Estimated by a model fitted to DFT

ML-predicted r2SCAN+rVV10 run on P4/nmm PrOBr(001) on R-3m NaYS2(0001) finished: work of separation = 0.24 J/m²
ML-predicted r2SCAN+rVV10 run on NdGa2(10-11) [P6/mmm] on top of PbTiO3(100) [P4mm] (remark: this method failed a lab check: work of separation) finished: work of separation = 2.1 J/m²
ML-predicted r2SCAN+rVV10 run on Ti3B4(001) [Immm] on top of ZrTe(11-20) [P-6m2] finished: work of separation = 2.02 J/m²
ML-predicted r2SCAN+rVV10 run on InGaAs2(112) [P-4m2] [zincblende (110)] on top of AlAs(110) [F-43m] finished: work of separation = 1.73 J/m²